Surrogate-model predictions

ML-r²SCAN+rVV10 gives the Ca3SnO(110) (Pm-3m)/Li2AgSb(110) (F-43m) interface a work per unit area to separate the interface into two free surfaces of 1 J/m^2. ML-r²SCAN+rVV10 predicts that the Bi3Se4(0001) (R-3m)/ScS(100) (Fm-3m) interface has a work per unit area to separate the interface into two free surfaces of 0.9 J/m^2. ML-r²SCAN+rVV10 predicts that the FePt(001) (P4/mmm)/MgH2(110) (P42/mnm) interface (remark: this method failed a lab check: work of separation) has a work per unit area to separate the interface into two free surfaces of 2.8 J/m^2. ML-r²SCAN+rVV10 gives the LiPb(10-11) (R-3m)/Co(111) (Fm-3m) interface a work per unit area to separate the interface into two free surfaces of 2.2 J/m^2. ML-r²SCAN+rVV10 gives Pnma YAlO3(100) on P42/mnm GeO2(100) a work per unit area to separate the interface into two free surfaces of 1.4 J/m^2. ML-r²SCAN+rVV10 gives the HfN(100) (Fm-3m)/Sm(0001) (P63/mmc) interface a work per unit area to separate the interface into two free surfaces of 2.1 J/m^2. ML-r²SCAN+rVV10 gives the Ag(111) (Fm-3m)/SrN6(011) (Fddd) interface (remark: this method failed a lab check: work of separation) a work per unit area to separate the interface into two free surfaces of 0.4 J/m^2. ML-r²SCAN+rVV10 gives P21/c Pt5Se4(001) on Im-3m Nb(110) a work per unit area to separate the interface into two free surfaces of 3.4 J/m^2. ML-r²SCAN+rVV10 predicts that a film of Pt3Sn(111) on Ta-terminated TaN(10−12) (tungsten carbide type) (remark: this method has passed no lab check, and failed one on pairs that react) has a reversible work per unit area to separate the interface into two free surfaces of 4.5 J/m^2. ML-r²SCAN+rVV10 predicts that the Ca(110) (Fm-3m)/YB2(10-11) (P6/mmm) interface has a work per unit area to separate the interface into two free surfaces of 1.7 J/m^2. ML-r²SCAN+rVV10 gives the YMg(110) (Pm-3m)/Pm(0001) (P63/mmc) interface a work per unit area to separate the interface into two free surfaces of 1.9 J/m^2. ML-r²SCAN+rVV10 gives the CdGeAs2(110) (I-42d)/NaInSe2(11-20) (R-3m) interface a work per unit area to separate the interface into two free surfaces of 0.9 J/m^2. ML-r²SCAN+rVV10 predicts that a film of TiAl(101) on La-terminated X1 oxyorthosilicate-structured La2SiO5(010) (remark: this method failed a lab check: a work of adhesion's change between two substrates) has a reversible work per unit area to separate the interface into two free surfaces of 1.5 J/m^2. ML-r²SCAN+rVV10 predicts that Pm-3m SrHg(100) on P63/mmc LaSeF(10-10) (remark: this method failed a lab check: work of separation) has a work per unit area to separate the interface into two free surfaces of 0.7 J/m^2. ML-r²SCAN+rVV10 predicts that the Ni2B(110) (I4/mcm)/Ta2GaC(0001) (P63/mmc) interface has a work per unit area to separate the interface into two free surfaces of 5.3 J/m^2. ML-r²SCAN+rVV10 gives a film of Sb(0001) on rock salt-structured MgO(110) (remark: this method failed a lab check: a work of adhesion's change between two substrates) a reversible work per unit area to separate the interface into two free surfaces of 0.5 J/m^2.